Surrogate-model predictions

Calculations on a defect pair of substitutional lanthanum on the calcium site and a vanadium interstitial defect in CaF2 [Fm-3m, #225] with estimated HSE yield a binding energy (positive if they attract) (La_Ca(+1) + vanadium_i(-1) → La_Ca–vanadium_i(0)) of 1.15 eV.